Estimated by a model fitted to DFT

According to ML-predicted HSE06, Li in place of one C atom paired with a Be interstitial in 4H-SiC has a defect-pair binding energy for Li_C(-1) + Be_i(+2) → Li_C–Be_i(+1) of 2.99 eV.
At the ML-estimated HSE06 level, the Sc-on-Sn substitution next to Zn occupying one Sn site in rutile SnO2 shows a binding energy in the neutral charge state of 1.21 eV.
At the surrogate HSE06 level, a complex of the Li_i defect and a single As atom replacing O at nearest-neighbour separation in baddeleyite-type HfO2 shows an energy gain upon As_O(+5) + Li_i(+1) → As_O–Li_i(+6) of -0.66 eV.
According to ML-estimated HSE06, the nearest-neighbour pair of Ge occupying one C site and an extra N atom between lattice sites in C (space group Fd-3m) has a binding energy with the Fermi level at the valence band's top of 0.53 eV.
According to estimated HSE06, a single Y atom replacing Si as a nearest neighbour of an interstitial H atom in alpha-quartz SiO2 has a fixed-charge binding energy (q = +2) of 0.7 eV.
At the estimated HSE06 level, one Al atom in place of a host Mg atom directly beside one Zn atom in place of a host Mg atom in rock-salt MgO shows a E_B (neutral) of 0.72 eV.
At the ML-estimated HSE06 level, a nearest-neighbor pair of a Sr atom occupying a Si site and Na replacing a Hf atom in hafnon, HfSiO4 shows a binding energy of the complex formed via Na_Hf(0) + Sr_Si(+2) → Na_Hf–Sr_Si(+2) of 2.37 eV.
According to ML-estimated HSE06, Ga on the Al site beside Cd at an Al site in wurtzite AlN (space group P63mc) has a binding energy (positive if they attract) (Fermi level at mid-gap) of -0.02 eV.
At the ML-predicted HSE06 level, As on Si's site next to interstitial Co in diamond cubic Si shows a charge-neutral pair binding energy of 0.22 eV.
At the ML-HSE06 level, Cd on Zr's site next to Ta on Hf's site in Hf0.5Zr0.5O2 in hafnia's polar orthorhombic form, with Hf and Zr in alternate (001) planes shows a binding energy (positive if they attract) (Cd_Zr(+2) + Ta_Hf(+1) → Cd_Zr–Ta_Hf(+3)) of 0.01 eV.
At the estimated HSE06 level, a Ti_La substitution beside an As_O substitution in hexagonal La2O3 (space group P-3m1) shows a binding energy in the neutral charge state of 2.42 eV.
At the ML-estimated HSE06 level, a F_i interstitial beside Zn on the Al site in α-Al2O3 shows a charge-neutral pair binding energy of 0.74 eV.
At the ML-predicted HSE06 level, Ge on Zn's site next to interstitial Cr in InGaZnO4 (space group P2/m) (an ordered alloy) shows a pair binding energy (Ge_Zn(+2) + Cr_i(0) → Ge_Zn–Cr_i(+2)) of 0.21 eV.
According to ML-predicted HSE06, a hydrogen atom at an interstitial site beside beryllium in place of one gallium atom in wurtzite GaN has a pair binding energy at total charge 0 of 1.64 eV.
According to ML-HSE06, Al on W's site next to S on W's site in 2H-WS2 has a binding energy (attraction positive) for Al_W(-3) + S_W(0) → Al_W–S_W(-3) of 0.32 eV.
According to estimated HSE06, the Sr-on-La substitution with the Li_Al substitutional defect as its nearest neighbour in rhombohedral LaAlO3 has a complex binding energy with E_F at mid-gap of -0.3 eV.